Estimates, from a fitted model

Table. ML-estimated bandgap [eV].
SrEu2O4 3.54
I4Se 1.20
KBaSb 1.22
Zn7Ge3S13 3.18
P4/nmm GdSeF 2.36
CsHI0.9P0.1F7 4.61
Rb10LiTi2H3S11 2.59
Pnma La0.98Cr0.99Sc0.01O3 3.04
Cs2MgSn3Te8 1.06
Ca3NiIrO6 0.67
Ag2SnSe2.8S0.2 0.89
Na2Hg0.92Cd0.08GeSe4 2.10
Mo3I6Te0.98Se0.02S7 1.27
LaGa2BiO6 3.03
Cu0.96Ti0.04Br2 1.67
P63 AgGeNd3Te7 1.07